Re<sub>2</sub>O<sub>7</sub> (rhenium oxide) (space group Fd-3m) / ML-r²SCAN / electronic dielectric permittivity ε<sub>el</sub> (r2SCAN meta-GGA) 2.96
NaCd<sub>2</sub>AlS<sub>4</sub> (sodium cadmium aluminum sulfide) (space group I-42m) / ML-HSE06 / high-frequency relative permittivity 4.42
Mn<sub>3</sub>ZnFeF<sub>10</sub> (manganese zinc iron fluoride) (space group P2<sub>1</sub>/c) / ML-HSE06 / high-frequency relative permittivity 2.33
KMgAlF6 (space group P-31c) / ML-r²SCAN / electronic dielectric permittivity ε<sub>el</sub> (r2SCAN meta-GGA) 1.86